Estimates, from a fitted model

For each compound: ML-estimated thermal conductivity [W/(m K)]; ML-estimated θ_D [K]; ML-estimated atomic volume [Å^3]; ML-estimated melting temperature T_m [K]
YbMg2Y2: 17 221 29.9 1031
Fe0.3Ba0.7Te2: 1.5 170 33.5 1213
Si2Ru: 17 600 13.81 1839
Ba0.15Sr0.85SnO3: 3.3 517 13.25 2090
NaLiTaCl7: 0.70 178 24.6 627
K(CoTe)2: 2.0 177 24.0 1099
ErPdSb: 2.7 268 22.6 1776
MgSb2: 3.3 208 30.4 826
Cd0.74In0.26Sb0.45Te0.55: 1.8 171 33.2 1007
BPbCl5: 0.64 151 26.1 470
Ga2NiSe4: 3.7 215 22.4 1215
K3Zn3PH2O7: 1.3 320 14.12 1033
Nd2Sn2SO8: 2.2 360 14.57 1647
MgCd4Ag2GeTe8: 0.79 166 31.6 1054
ordered Ni2Sn0.75Ge0.25: 22 301 13.23 1298
Nb2PdO6: 5.0 442 11.76 1684
hexagonal Ca4.94Nd0.06P3O12F (P63/m): 2.0 550 12.50 1931
BiHSeO: 1.1 200 16.90 833
Ru2MnP: 13 394 12.76 1765
BaNa2Ca2: 25 161 45.9 673
RbSbTeO6: 4.1 360 15.03 1515
Ga6Si3PbSe2O21: 2.2 408 12.54 1306
LiBrO3: 1.4 322 13.27 567
ErLaSe3: 1.1 229 26.5 1823